Estimates for ideal, clean interfaces

Calculations on a film of orthorhombic CaPtO3 (110) on orthorhombic ZrO2 (100) with estimated r2SCAN+rVV10 yield an interfacial work of separation of 2.15 J/m².